Every entry in this file is a machine-learned estimate of what the listed functional would return, not a calculated or measured result. Some random noise has been added.

System: crystalline InGaZnO4, with Ga and Zn ordered in rows with a vacant Ga site sitting right next to the W-on-In substitution; functional: ML-predicted HSE06; complex binding energy (sum of the two neutral formation energies minus that of the neutral pair): 2.9 eV.
If you need the defect-pair binding energy for a pair of adjacent defects in bixbyite In2O3 comprising substitutional Sc on the In site and Sb substituting for O (remark: all defects neutral), ML-predicted HSE06 gives -0.2 eV.
Next is WS2 (P63/mmc) containing the Ge_W substitutional defect and one Cl atom in place of a host S atom as nearest neighbours, where ML-predicted HSE06 puts the neutral-pair binding energy (positive when the pair is more stable than its separate neutral parts) at 2.1 eV.
The ML-predicted HSE06 data give the neutral-pair binding energy (positive when the pair is more stable than its separate neutral parts) for a single O interstitial directly beside one C atom in place of a host S atom in zinc-blende ZnS as 3.5 eV.
As for a single F interstitial adjacent to a single Al interstitial in ZnS (F-43m), the neutral-pair binding energy with ML-predicted HSE06 comes out at 4.50 eV.
The short answer is that the ML-predicted HSE06 pairing energy (isolated neutral defects minus neutral pair, positive if bound) for the Te-on-O substitution directly beside the As-on-Y substitution in bixbyite Y2O3 is about 1.67 eV.
Method: ML-predicted HSE06; property: defect-pair binding energy (all species neutral, positive for attraction); structure: the O monovacancy directly beside the Sn-on-Si substitution in zircon, ZrSiO4; value: 3.0 eV.
We consider the first-neighbour pair formed by Ag at an interstitial site and Ru on the B sublattice in cubic BN (remark: all defects neutral), for which the ML-predicted HSE06 defect-pair binding energy is 2.0 eV.
Method: ML-predicted HSE06; property: neutral-pair binding energy; structure: N occupying one O site in the first coordination shell of Se on the O sublattice in ZrSiO4 (I41/amd); value: about 0.16 eV.
The value we adopt for the ML-predicted HSE06 binding energy (neutral pair relative to its separate neutral parts, positive if bound) of the centre in LaAlO3 resulting from the capture of a single Na interstitial by the La monovacancy is 8.2 eV.
ML-predicted HSE06 | the 1NN complex of the As-on-O substitution with interstitial Li in crystalline InGaZnO4, with Ga and Zn ordered in rows | neutral-state binding energy | 1.40 eV
Using ML-predicted HSE06, we find that the neutral complex binding energy for Sc substituting for Al paired with an interstitial Hf atom at nearest-neighbour distance in wurtzite AlN is about 0.76 eV.
This section concerns Mn occupying one W site next to an interstitial Ti atom in bulk 2H-WSe2, whose pair binding strength (energy by which the neutral pair lies below its separate neutral constituents) in ML-predicted HSE06 is 1.89 eV.
In the ML-predicted HSE06 description of the 1NN complex of a single P atom replacing O with the Nb_i defect in α-quartz SiO2, the neutral-pair binding energy (positive when the pair is more stable than its separate neutral parts) is 5.5 eV.
Based on ML-predicted HSE06, the association energy (energy released on pairing, with all species neutral) for the first-neighbour pair formed by interstitial Pd and F at a site normally held by As in AlAs is estimated at 2.0 eV.
In ML-predicted HSE06, the neutral-state binding energy associated with a complex of substitutional H on the O site and the C-on-Ti substitution at nearest-neighbour separation in anatase TiO2 is 0.8 eV.
